* CaSnP2 in P-4m2: ML-DFT-r2SCAN vibrational free energy (50 K) 36 meV/atom
* Ba₅Sb₂As₂ in P2₁, monoclinic: ML-r²SCAN+rVV10 vibrational free energy (50 K) 14 meV/atom